Machine-learning estimates, not calculations

{"compound": "body-centered cubic W (100) on top of FeB-type TiB (001)", "method": "surrogate r²SCAN+rVV10", "work of separation [J/m²]": 7.77}
{"compound": "orthorhombic HfSi (001) on top of t-ZrO₂ (001)", "method": "surrogate r²SCAN+rVV10", "remark": "this method failed a lab check: work of separation", "work of separation [J/m²]": 1.97}